Al–Te–Se glass (8 at.% Al, 63 at.% Te and 29 at.% Se) | an ML model of a learned potential | specific mass: 5.24 g/cm³
amorphous As29Ge20Se28Te23 | an ML model of a learned potential | specific mass: 4.67 g/cm³
amorphous Ge91Al9 oxide | an ML model of a learned potential | specific mass: 3.11 g/cm³
Ge–As–Sb–Se glass (16 at.% Ge, 8 at.% As, 22 at.% Sb and 54 at.% Se) | an ML model of a learned potential | specific mass: 4.77 g/cm³
amorphous As26Si20Te54 | an ML model of a learned potential | specific mass: 4.66 g/cm³
Si–Se–S glass (20 at.% Si, 26 at.% Se and 54 at.% S) | an ML model of a learned potential | specific mass: 2.30 g/cm³
amorphous La39Sc35Si15Ti11 oxide | an ML model of a learned potential | specific mass: 4.77 g/cm³
amorphous Si51Ta32Al17 oxynitride with 17% N | an ML model of a learned potential | specific mass: 4.18 g/cm³